Estimated by a model fitted to DFT

Task: estimate the surrogate r²SCAN+rVV10 result for Na2O(110) [Fm-3m] covered by RuB2(110) [Pmmn] (remark: this method failed a lab check: work of separation).
Answer: ideal work of separation 2.5 J m-2

Q: What does surrogate r²SCAN+rVV10 give for WC(10-11) [P-6m2] covered by TaTe2(20-1) [C2/m]?
A: The ideal work of separation is 1.4 J m-2.

Task: estimate the surrogate r²SCAN+rVV10 result for Fe(110) on LiGaO2(100) (β-NaFeO2 structure) (remark: this method failed a lab check: a work of adhesion's change between two substrates).
Answer: ideal work of separation 2 J m-2

Q: What does surrogate r²SCAN+rVV10 give for Cs2ZrCl6(100) [Fm-3m] covered by ZrSiSe(001) [P4/nmm] (remark: this method failed a lab check: work of separation)?
A: The ideal work of separation is 0.2 J m-2.

Task: estimate the surrogate r²SCAN+rVV10 result for LaZn(110) [Pm-3m] covered by NiSb2(010) [Pnnm].
Answer: ideal work of separation 2.3 J m-2

Q: What does surrogate r²SCAN+rVV10 give for CuI(111)A [F-43m] covered by CaMg2Bi2(0001) [P-3m1]?
A: The ideal work of separation is 0.5 J m-2.

Task: estimate the surrogate r²SCAN+rVV10 result for Pm-3m TaIr3(110) on Fd-3m LaPt2(111).
Answer: ideal work of separation 4.2 J m-2

Task: estimate the surrogate r²SCAN+rVV10 result for CuGaS2(110) [I-42d] covered by Cu2GeS3(010) [Cc].
Answer: ideal work of separation 1.4 J m-2